Estimates for ideal, clean interfaces

| formula | method | remark | work of separation [J/m²] |
|---|---|---|---|
| BiCuS2(001)/Bi2O2S(110) | surrogate r2SCAN+rVV10 | - | 0.53 |
| ZrAl3(001)/SrF2(110) | surrogate r2SCAN+rVV10 | this method failed a lab check: work of separation | 0.64 |
| ThRh3(100)/PaIr3(100) | surrogate r2SCAN+rVV10 | - | 5.97 |
| Cr3C2(001)/CdSnAs2(100) | surrogate r2SCAN+rVV10 | this method failed a lab check: work of separation | 2.3 |
| Fe(110) in contact with PtSi(011) (MnP structure) | surrogate r2SCAN+rVV10 | this method has passed no lab check, and failed one on pairs that react | 3.36 |
| VH2(110)/SiC(110) [F-43m] | surrogate r2SCAN+rVV10 | this method failed a lab check: work of separation | 3.06 |
| HoS(100)/hexagonal Si3N4(10-10) | surrogate r2SCAN+rVV10 | this method failed a lab check: work of separation | 2.08 |
| In(101) in contact with PbWO4(001) (scheelite structure) | surrogate r2SCAN+rVV10 | this method failed a lab check: a work of adhesion's change between two substrates | 0.46 |
| Fe3Al(110)/Hf5Al3N(10-10) | surrogate r2SCAN+rVV10 | - | 3.54 |
| NiPS3(001)/HfS2(0001) | surrogate r2SCAN+rVV10 | - | 0.28 |
| FeCo(110)/PdTe2(0001) | surrogate r2SCAN+rVV10 | - | 2.17 |
| Cd(0001) on TiSi2(010) (C49 structure) | surrogate r2SCAN+rVV10 | this method has passed no lab check, and failed one on pairs that react | 1.46 |
| Y(0001) in contact with MoB2(10−14) (rhombohedral MoB2 structure) | surrogate r2SCAN+rVV10 | this method has passed no lab check, and failed one on pairs that react | 3.62 |
| YB6(111)/ScAl3(111) | surrogate r2SCAN+rVV10 | - | 3 |
| BaMg2Sb2(0001)/AlGaAs2(100) [zincblende (110)] | surrogate r2SCAN+rVV10 | - | 0.85 |
| Rb2S3(010)/Sr3Ti2O7(001) | surrogate r2SCAN+rVV10 | - | 0.45 |